Estimates for ideal, clean interfaces

## Fe3Al2Si4(021) covered by WSi2(001)
ML-r2SCAN+rVV10 results
W_sep: 3.26 J m-2

## AlInN2(010) [wurtzite (10-10)] covered by PdCoO2(0001)
ML-r2SCAN+rVV10 results
remark: this method failed a lab check: work of separation
W_sep: 3.26 J m-2